Estimates from a network trained on simulations for materials that may not exist (not first-principles results):

When K3YCl6 (C2/c) is calculated with ML-r2SCAN + SOC, the CB spin-splitting coefficient α is 0.0000 eV Å. We ran ML-DFT-r2SCAN on Nb3AlC (Cmcm) and found that its characteristic Debye temperature Θ is 515 K. We ran ML-DFT-r2SCAN on Nb7Ir6B8 (Pm) and found that its abs((N_↑ − N_↓)/(N_↑ + N_↓)) at EF is 2.4 %. We ran ML-r2SCAN+U shifted to the HSE06 gap on Ti2V3GaO12 (P42/mnm) and found that its predicted offset of the absorption onset above the band gap is 0.131 eV. We ran ML-DFT-r2SCAN on Pd3Ga3Sn (R-3) and found that its ratio of absorption cross-section to particle volume for a small sphere suspended in water at wavelengths of 400 to 700 nm is 14.0 μm²/μm³. We ran ML-DFT-r2SCAN on Y2Au6Si (Fm-3m) and found that its intensity reflection coefficient at 550 nm is 60.0 %. When amorphous Si50K32Na18 oxide is calculated with ML-r2SCAN+rVV10 (remark: a learned potential made the glass), the average cation coordination is 4.94. We ran ML-r2SCAN+rVV10 and r2SCAN on Ag2Ga2Se3S (C2) and found that its hole polaron effective mass is 0.44 m₀. We ran ML-r2SCAN+rVV10 on C28H32Cl2MnN8O2 (P-1) and found that its splitting between the top valence band and the next same-spin band is 0.255 eV. We ran ML-DFT-r2SCAN on IrAgIn4 (I4/mcm) and found that its magnetization is 0.024 T. We ran ML-r2SCAN+rVV10 shifted to the HSE06 gap on MgGa2Te2Se2 (C2) and found that its index of refraction n for 589 nm light is 2.90. We ran ML-DFT-r2SCAN on Pd6GaGe (P4/mmm) and found that its square root of the mean-square Fermi velocity is 3.32 ×10⁵ m/s.